Estimates, from a fitted model

For each compound: ML-estimated lattice parameter [ångströms]; ML-estimated enthalpy of formation from the elements [eV/atom]; ML-estimated bulk modulus [GPa]; ML-estimated highest zone-centre phonon frequency [THz]; ML-estimated Debye temperature [K]
hexagonal B<sub>8</sub>Mo<sub>7</sub>Ru<sub>6</sub> (P6/m) is 5.946 -0.38 329 18.3 558
cubic Mn<sub>1.92</sub>Se<sub>0.162</sub>O<sub>0.738</sub>N<sub>0.18</sub> (Pn-3m) is 4.852 -1.00 113 18.8 403
tetragonal Ba<sub>0.38</sub>Sr<sub>0.62</sub>SnF<sub>4</sub> (P4/nmm) is 4.577 -3.24 32.8 14.2 253
rhombohedral Sr<sub>7</sub>Hf<sub>4</sub>Cl<sub>2</sub>O<sub>15</sub> (R-3m) is 4.532 -3.47 112 21.4 399
tetragonal Ir<sub>0.63</sub>Fe<sub>0.37</sub>O<sub>2</sub> (P4<sub>2</sub>/mnm) is 4.514 -1.09 266 22.9 463
cubic Ni<sub>3</sub>As (Pm-3m) is 5.202 -0.30 176 8.79 336
R-3c K4V6Ir3O24 is 7.91 -1.97 42.8 28.3 299
Fm-3m NaY3F10 is 7.63 -4.24 89 15.3 425